According to ML-r2SCAN+rVV10, the (001) surface of Na2Sn(OH)6 in P-1 (from the bulk band edges) has an IP of 6.03 eV.